C20H12CuN2O4 (C2/c) by ML-r2SCAN+rVV10 → electron effective mass 16.1 electron masses
Ba4CuAlSb4 (I222) by ML-r2SCAN+rVV10 → electron effective mass 0.54 electron masses